Machine-learning estimates, not calculations

crystal; functional; remark; result
hexagonal MoTe2(0001)/tetragonal Ba2ZnN2(101) junction; ML-predicted r²SCAN+rVV10; -; work per unit area to separate the interface into two free surfaces 0.4 J m⁻²
fcc Al(100)/C40 NbGe2(10-11) junction; ML-predicted r²SCAN+rVV10; -; work per unit area to separate the interface into two free surfaces 2.5 J m⁻²
cubic BAs(110)/trigonal ZrSe2(0001) junction; ML-predicted r²SCAN+rVV10; -; work per unit area to separate the interface into two free surfaces 0.3 J m⁻²
fcc Cu(111)/perovskite Ti3AlC(100) junction; ML-predicted r²SCAN+rVV10; -; work per unit area to separate the interface into two free surfaces 3.2 J m⁻²
orthorhombic SrZrO3(001)/cubic BeS(110) junction; ML-predicted r²SCAN+rVV10; -; work per unit area to separate the interface into two free surfaces 1.8 J m⁻²
Fm-3m TaC(100) on I4/mmm SnF4(001); ML-predicted r²SCAN+rVV10; this method failed a lab check: work of separation; work per unit area to separate the interface into two free surfaces 1.3 J m⁻²
CaCu5-type YCo5(0001)/hexagonal Sr(0001) junction; ML-predicted r²SCAN+rVV10; -; work per unit area to separate the interface into two free surfaces 2.4 J m⁻²
hexagonal Zr5Si3(10-10)/orthorhombic SrRuO3(100) junction; ML-predicted r²SCAN+rVV10; -; work per unit area to separate the interface into two free surfaces 4 J m⁻²
cubic Ta3Al2C(100)/cubic MgAu(100) junction; ML-predicted r²SCAN+rVV10; -; work per unit area to separate the interface into two free surfaces 3.3 J m⁻²
I4/mmm Y2BiO2(103) on P63/mmc AuSn(10-10); ML-predicted r²SCAN+rVV10; -; work per unit area to separate the interface into two free surfaces 0.9 J m⁻²
Fm-3m Ag(110) on I41/a BaWO4(112); ML-predicted r²SCAN+rVV10; this method failed a lab check: work of separation; work per unit area to separate the interface into two free surfaces 0.6 J m⁻²
rhombohedral Sb(0001)/zinc-blende AlSb(110) junction; ML-predicted r²SCAN+rVV10; this method failed a lab check: work of separation; work per unit area to separate the interface into two free surfaces 0.3 J m⁻²
Pna21 ZnCl2(110) on I4/mmm XeF2(101); ML-predicted r²SCAN+rVV10; -; work per unit area to separate the interface into two free surfaces 0.2 J m⁻²
hexagonal Ti(10-10)/TiO2(101) [I41/amd] junction; ML-predicted r²SCAN+rVV10; this method failed a lab check: work of separation; work per unit area to separate the interface into two free surfaces 3.4 J m⁻²
α-Po(100)/cubic HfW2(110) junction; ML-predicted r²SCAN+rVV10; -; work per unit area to separate the interface into two free surfaces 2.8 J m⁻²
Al(001) on Si-ended La2SiO5(010) (X1 oxyorthosilicate structure); ML-predicted r²SCAN+rVV10; this method failed a lab check: a work of adhesion's change between two substrates; reversible work per unit area to separate the interface into two free surfaces 1 J m⁻²
hexagonal Sr(10-10)/orthorhombic YSi(001) junction; ML-predicted r²SCAN+rVV10; -; work per unit area to separate the interface into two free surfaces 1.2 J m⁻²
F-43m ThNiSn(110) on P-421m BaS3(001); ML-predicted r²SCAN+rVV10; -; work per unit area to separate the interface into two free surfaces 2.4 J m⁻²
monoclinic Pt6Si5(001)/tetragonal Zr2Ni(211) junction; ML-predicted r²SCAN+rVV10; -; work per unit area to separate the interface into two free surfaces 4.2 J m⁻²
hexagonal Mg(0001)/zircon-type NbBO4(100) junction; ML-predicted r²SCAN+rVV10; this method failed a lab check: work of separation; work per unit area to separate the interface into two free surfaces 1.7 J m⁻²
hexagonal BeO(0001)A/cubic CdTe(111)B junction; ML-predicted r²SCAN+rVV10; -; work per unit area to separate the interface into two free surfaces 0.7 J m⁻²
cubic Si(110)/orthorhombic LiB3O5(100) junction; ML-predicted r²SCAN+rVV10; -; work per unit area to separate the interface into two free surfaces 1.5 J m⁻²
P6/mmm SrAg5(11-21) on R3c LiNbO3(11-20); ML-predicted r²SCAN+rVV10; this method failed a lab check: work of separation; work per unit area to separate the interface into two free surfaces 1.1 J m⁻²
tetragonal NbTe4(100)/cubic LaS(100) junction; ML-predicted r²SCAN+rVV10; -; work per unit area to separate the interface into two free surfaces 1.2 J m⁻²